| compound | symmetry | case | method | remark | result |
|---|---|---|---|---|---|
| Bi5 Ga14 La3 S6 Se43 | Imm2, #44 | - | ML-hybrid DFT (HSE06) | - | estimated band-gap energy 2.0 eV |
| TlNiP3O9 | R3 | O migration by the vacancy mechanism, charge: -2, path: the easiest | ML-HSE06 on a learned potential's paths | - | migration energy barrier 0.8 eV |
| non-crystalline (In₂O₃)₀.₇₀₉(ZnO)₀.₁₈₈(SiO₂)₀.₁₀₃ | - | - | ML-r²SCAN+rVV10 | a learned potential made the glass | Young's modulus 105 GPa |
| Bi4 Hf1 Ni2 Pd2 Zr2 | Pm, #6 | - | ML-DFT (r2SCAN) | - | unscreened plasma frequency 1.6 eV |